# Surrogate-model predictions for real and hypothetical materials (not first-principles results)

Calculations on largely disordered Lu on amorphous ZrO2 with 4.5 O/nm² between them with ML-r²SCAN (remark: a learned potential made the glass) yield an ideal work of separation with unrelaxed surfaces of 5.44 J/m2.
With ML-r²SCAN, we obtain for Cd₃Pd deposited on a-ZrO₂, interfacial oxygen 2 nm⁻² (remark: a learned potential made the glass) an ideal work of separation with unrelaxed surfaces of 2.09 J/m2.
With ML-r²SCAN, we obtain for ZrTa deposited on a-HfSiO₄ (remark: a learned potential made the glass) an ideal work of separation with unrelaxed surfaces of 2.61 J/m2.
With ML-r²SCAN, we obtain for InPt on amorphous ZrO2 (remark: a learned potential made the glass) an ideal work of separation with unrelaxed surfaces of 0.88 J/m2.
With ML-r²SCAN, we obtain for Nb₃Cd deposited on a-Al₂O₃ (remark: a learned potential made the glass) an ideal work of separation with unrelaxed surfaces of 1.24 J/m2.
Calculations on AuOs deposited on a-SiO₂ with ML-r²SCAN (remark: a learned potential made the glass) yield an ideal work of separation with unrelaxed surfaces of 0.07 J/m2.
With ML-r²SCAN, we obtain for crystalline Nb₃Ru deposited on a-HfO₂ (remark: a learned potential made the glass) an ideal work of separation with unrelaxed surfaces of 3.04 J/m2.
With ML-r²SCAN, we obtain for LuRu deposited on a-Al₂O₃ (remark: a learned potential made the glass) an ideal work of separation with unrelaxed surfaces of 3.05 J/m2.